Rough figures, taken from calculations and perturbed at random

Formula	Case	Functional	Remark	Binding energy for (Al_Hf–Mg_Hf)^× from Al_Hf^× + Mg_Hf^× (energy cost of separating the pair) [eV]
monoclinic HfO2	Mg–Al complex (Mg_Hf–Al_Hf)	approximate HSE06	the host may rearrange around Al_Hf–Mg_Hf(0)	1.44